# Neural-network predictions for possibly hypothetical materials

Compound	Theory	Remark	Work of separation [J/m²]
two-layer SnBi2Te4	ML-r²SCAN+rVV10	this method failed a lab check	0.310
two-layer Y2PTe2	ML-r²SCAN+rVV10	this method failed a lab check	0.315
two-layer BaSnF4	ML-r²SCAN+rVV10	this method failed a lab check	0.322
two-layer AsAlP2Se6	ML-r²SCAN+rVV10	this method failed a lab check	0.258
two-layer VBr2	ML-r²SCAN+rVV10	this method failed a lab check	0.205
two-layer FePS3	ML-r²SCAN+rVV10	this method failed a lab check	0.269
two-layer CaCl2	ML-r²SCAN+rVV10	this method failed a lab check	0.194
bilayer Fe2Se	ML-r²SCAN+rVV10	this method failed a lab check	0.400